Estimated by a model fitted to DFT

InTe(110) [Fm-3m] deposited on Co(111) [Fm-3m] | estimated r2SCAN+rVV10 | work of separation 1.9 J/m²
Mo<sub>2</sub>B(211) [I4/mcm] deposited on KDyS<sub>2</sub>(10-14) [R-3m] | estimated r2SCAN+rVV10 (remark: this method failed a lab check: work of separation) | work of separation 1.4 J/m²
I4/m Ti4O5(101) on Pnma YF3(101) | estimated r2SCAN+rVV10 (remark: this method failed a lab check: work of separation) | work of separation 1.4 J/m²
ZrTe<sub>2</sub>(0001) [P-3m1] deposited on InSe(0001) [R3m] | estimated r2SCAN+rVV10 (remark: this method failed a lab check: work of separation) | work of separation 0.3 J/m²
SnO<sub>2</sub>(100)–CuPd(110) interface | estimated r2SCAN+rVV10 (remark: this method failed a lab check: a work of adhesion's change between two substrates) | work of separation 1.3 J/m²
WSi<sub>2</sub>(110) [I4/mmm] deposited on Ti<sub>3</sub>B<sub>4</sub>(001) [Immm] | estimated r2SCAN+rVV10 | work of separation 3.8 J/m²
Im-3m Fe(111) on Cmcm La3TaO7(110) | estimated r2SCAN+rVV10 (remark: this method failed a lab check: work of separation) | work of separation 1.5 J/m²
Pm-3m Cu3Au(100) on Pnma PtSi(100) | estimated r2SCAN+rVV10 | work of separation 3.2 J/m²
BiPO<sub>4</sub>(10-10) [P3<sub>1</sub>21] deposited on NaH(100) [Fm-3m] | estimated r2SCAN+rVV10 | work of separation 0.8 J/m²
I4/mcm V5Si3(100) on Pnma SrCaGe(100) | estimated r2SCAN+rVV10 (remark: this method failed a lab check: work of separation) | work of separation 1.9 J/m²
Pm-3m TbHg(100) on P63/m Nb3Te4(10-10) | estimated r2SCAN+rVV10 | work of separation 2.2 J/m²
TiB<sub>2</sub>(10-12) [P6/mmm] deposited on RuSe<sub>2</sub>(100) [Pa-3] | estimated r2SCAN+rVV10 (remark: this method failed a lab check: work of separation) | work of separation 2.8 J/m²
Zr(0001) [P6<sub>3</sub>/mmc] deposited on ScVO<sub>4</sub>(110) [I4<sub>1</sub>/amd] | estimated r2SCAN+rVV10 (remark: this method failed a lab check: work of separation) | work of separation 3 J/m²
Fm-3m Au(100) on P-6m2 NbN(10-11) | estimated r2SCAN+rVV10 | work of separation 3.3 J/m²
Pt<sub>2</sub>Si<sub>3</sub>(0001) [P6<sub>3</sub>/mmc] deposited on Sr(0001) [P6<sub>3</sub>/mmc] | estimated r2SCAN+rVV10 | work of separation 2.3 J/m²
Pm-3m LuPd(111) on Pnma PbBr2(001) | estimated r2SCAN+rVV10 (remark: this method failed a lab check: work of separation) | work of separation 1.1 J/m²